Compound	Symmetry	Method	Remark	Result
KPrO₂(101̄4) grown on Ge(100), coincidence cell 4	-	ML-r2SCAN+rVV10 with HSE06 band edges	4f levels left out	valence offset (film less substrate) -3.13 eV
Ca2Zr2PC3	P4332	ML-DFT-r2SCAN	-	estimated band gap 0.00 eV
Sr2CuTiS5	Cmc21	ML-DFT-r2SCAN	-	plasma frequency 1.49 eV
Sb(0001)–monazite-type LaPO₄(010) interface	-	ML-r2SCAN+rVV10 with HSE06 band edges	-	electron barrier 3.91 eV
VSn2 on c-BN(110)	-	ML-r2SCAN with HSE06 band edges	this method failed a lab check	electron barrier 2.59 eV
B₆₉P₅N₂₆ glass (at.%)	-	ML-DFT-r2SCAN	a learned potential made the glass	formation energy -0.47 eV/atom
cubic La(111)/PbSe(111) Schottky contact	-	ML-r2SCAN+rVV10 with HSE06 band edges	this method failed a lab check	electron barrier -0.42 eV
crystalline WN on top of a-SiO₂	-	ML-DFT-r2SCAN	a learned potential made the glass	unrelaxed work of separation 1.08 J/m²